{"formula": "rhombohedral Ho2Tm2Ir3", "sg": "R-3m, #166", "xc": "ML-r²SCAN", "remark": "4f levels left out", "estimated bandgap [eV]": 0.0}
{"formula": "a-Ti0.6Ca0.4S1.16N0.29 on a GaN substrate", "xc": "ML-r2SCAN with hybrid band edges", "remark": "a learned potential made the glass; this method failed a lab check", "CBM of Ti0.6Ca0.4S1.16N0.29 relative to GaN [eV]": 0.7}